Im-3m W(100) on F-43m SiC(110) by ML-r2SCAN+rVV10 with HSE06 band edges (remark: this method failed a lab check) -> Schottky barrier Φ<sub>n</sub> 0.6 eV
P2<sub>1</sub>/c RuS<sub>2</sub>(001) contacted by P4<sub>2</sub>/nmc Nb<sub>4</sub>O<sub>5</sub>(101) by ML-r2SCAN+rVV10 with HSE06 band edges (remark: this method failed a lab check) -> Schottky barrier Φ<sub>n</sub> 0.3 eV
P6<sub>3</sub>mc ZnO(11-20) contacted by I4/mmm TiAl<sub>3</sub>(112) by ML-r2SCAN+rVV10 with HSE06 band edges (remark: this method failed a lab check) -> Schottky barrier Φ<sub>n</sub> -0.1 eV
C2/c LaNbO<sub>4</sub>(110) contacted by Pm-3m ScAl<sub>3</sub>(110) by ML-r2SCAN+rVV10 with HSE06 band edges (remark: this method failed a lab check) -> Schottky barrier Φ<sub>n</sub> 0.8 eV
Pm-3m LaAlO<sub>3</sub>(110) contacted by P6<sub>3</sub>/mmc CuS(0001) by ML-r2SCAN+rVV10 with HSE06 band edges (remark: this method failed a lab check) -> Schottky barrier Φ<sub>n</sub> 1.2 eV
C2/m As<sub>2</sub>Te<sub>3</sub>(001) contacted by Pnma ZrGe(010) by ML-r2SCAN+rVV10 with HSE06 band edges (remark: this method failed a lab check) -> Schottky barrier Φ<sub>n</sub> 0.2 eV
P6<sub>3</sub>/mmc Zr<sub>2</sub>N<sub>2</sub>S(0001) contacted by I4/m Ti<sub>4</sub>O<sub>5</sub>(001) by ML-r2SCAN+rVV10 with HSE06 band edges (remark: this method failed a lab check) -> Schottky barrier Φ<sub>n</sub> -0.2 eV
I4/mcm RbN<sub>3</sub>(001) contacted by C2/m Ni<sub>3</sub>Sn<sub>4</sub>(100) by ML-r2SCAN+rVV10 with HSE06 band edges (remark: this method failed a lab check) -> Schottky barrier Φ<sub>n</sub> 2.9 eV
F-43m YPtSb(110) contacted by Cmcm TiSi<sub>2</sub>(010) by ML-r2SCAN+rVV10 with HSE06 band edges (remark: this method failed a lab check) -> Schottky barrier Φ<sub>n</sub> 0.7 eV
P4/mmm TiAl(110) on P63mc InN(10-10) by ML-r2SCAN+rVV10 with HSE06 band edges (remark: this method failed a lab check) -> Schottky barrier Φ<sub>n</sub> -0.8 eV
Fm-3m ScSe(100) on Fm-3m HfO2(110) by ML-r2SCAN+rVV10 with HSE06 band edges (remark: this method failed a lab check) -> Schottky barrier Φ<sub>n</sub> 0.8 eV
Pm-3m ScPd3(111) on P-4m2 InGaAs2(100) [zincblende (110)] by ML-r2SCAN+rVV10 with HSE06 band edges (remark: this method failed a lab check) -> Schottky barrier Φ<sub>n</sub> 0.0 eV
Pm-3m SrTiO<sub>3</sub>(110) contacted by Fm-3m Ag(110) by ML-r2SCAN+rVV10 with HSE06 band edges (remark: this method failed a lab check) -> Schottky barrier Φ<sub>n</sub> 0.2 eV
Pnma SrZrO<sub>3</sub>(001) contacted by Cmc2<sub>1</sub> MoP<sub>2</sub>(010) by ML-r2SCAN+rVV10 with HSE06 band edges (remark: this method failed a lab check) -> Schottky barrier Φ<sub>n</sub> 1.3 eV
P6/mmm NdGa2(0001) on Pnma LaAsTe(100) by ML-r2SCAN+rVV10 with HSE06 band edges (remark: this method failed a lab check; 4f levels left out) -> Schottky barrier Φ<sub>n</sub> -0.1 eV
Ia-3 In<sub>2</sub>O<sub>3</sub>(100) contacted by Fd-3m LaMg<sub>2</sub>(111) by ML-r2SCAN+rVV10 with HSE06 band edges (remark: this method failed a lab check) -> Schottky barrier Φ<sub>n</sub> -0.7 eV
P4<sub>2</sub>/mnm SiO<sub>2</sub>(100) contacted by Cmcm ScGe<sub>2</sub>(010), coincidence cell 3 by ML-r2SCAN+rVV10 with HSE06 band edges (remark: this method failed a lab check) -> Schottky barrier Φ<sub>n</sub> 2.1 eV
P2<sub>1</sub>2<sub>1</sub>2<sub>1</sub> BaGeO<sub>3</sub>(001) contacted by Pm-3m NbIr<sub>3</sub>(110) by ML-r2SCAN+rVV10 with HSE06 band edges (remark: this method failed a lab check) -> Schottky barrier Φ<sub>n</sub> 0.6 eV
P4/mmm FeNi(100) on P63/mmc CaIn2P2(0001) by ML-r2SCAN+rVV10 with HSE06 band edges (remark: this method failed a lab check) -> Schottky barrier Φ<sub>n</sub> 1.1 eV
Fd-3m Ge(111) contacted by Fm-3m Cu(110), coincidence cell 4 by ML-r2SCAN+rVV10 with HSE06 band edges (remark: this method failed a lab check) -> Schottky barrier Φ<sub>n</sub> 0.7 eV
P2<sub>1</sub>2<sub>1</sub>2<sub>1</sub> KAs(001) contacted by C2/m CuAl(11-2) by ML-r2SCAN+rVV10 with HSE06 band edges (remark: this method failed a lab check) -> Schottky barrier Φ<sub>n</sub> 0.7 eV
P6<sub>3</sub>mc BeO(10-10) contacted by Pm-3m YB<sub>6</sub>(111) by ML-r2SCAN+rVV10 with HSE06 band edges (remark: this method failed a lab check) -> Schottky barrier Φ<sub>n</sub> 4.8 eV
C2/c Ta<sub>2</sub>O<sub>5</sub>(111) contacted by C2/m NbSb<sub>2</sub>(001) by ML-r2SCAN+rVV10 with HSE06 band edges (remark: this method failed a lab check) -> Schottky barrier Φ<sub>n</sub> 0.6 eV
R-3c NaNO<sub>3</sub>(10-14) contacted by P-6m2 NbN(10-11) by ML-r2SCAN+rVV10 with HSE06 band edges (remark: this method failed a lab check) -> Schottky barrier Φ<sub>n</sub> 0.9 eV
Fddd RuAl<sub>2</sub>(101) contacted by Fm-3m Al(110) by ML-r2SCAN+rVV10 with HSE06 band edges (remark: this method failed a lab check) -> Schottky barrier Φ<sub>n</sub> 0.7 eV
F-43m BN(110) contacted by P6<sub>3</sub>/mmc Er(10-10) by ML-r2SCAN+rVV10 with HSE06 band edges (remark: this method failed a lab check; 4f levels left out) -> Schottky barrier Φ<sub>n</sub> 2.8 eV
Fm-3m K<sub>2</sub>SiF<sub>6</sub>(111) contacted by I4/mmm NbGa<sub>3</sub>(101) by ML-r2SCAN+rVV10 with HSE06 band edges (remark: this method failed a lab check) -> Schottky barrier Φ<sub>n</sub> 4.0 eV
Pmc2<sub>1</sub> ScAlN<sub>2</sub>(010) [wurtzite (10-10)] contacted by Pnma TiSi(210) by ML-r2SCAN+rVV10 with HSE06 band edges (remark: this method failed a lab check) -> Schottky barrier Φ<sub>n</sub> 1.8 eV
P63/mmc Tl(10-10) on P63cm GdInO3(10-10) by ML-r2SCAN+rVV10 with HSE06 band edges (remark: this method failed a lab check; 4f levels left out) -> Schottky barrier Φ<sub>n</sub> 0.4 eV
P4<sub>2</sub>/mnm ZnF<sub>2</sub>(100) contacted by P4/mmm FePd(100), coincidence cell 4 by ML-r2SCAN+rVV10 with HSE06 band edges (remark: this method failed a lab check) -> Schottky barrier Φ<sub>n</sub> 1.4 eV
I41/amd Sn(101) on I-4m2 KGa3(112) by ML-r2SCAN+rVV10 with HSE06 band edges (remark: this method failed a lab check) -> Schottky barrier Φ<sub>n</sub> 0.4 eV
Fm-3m BaS(100) contacted by Fm-3m Pb(111), coincidence cell 2 by ML-r2SCAN+rVV10 with HSE06 band edges (remark: this method failed a lab check) -> Schottky barrier Φ<sub>n</sub> 0.8 eV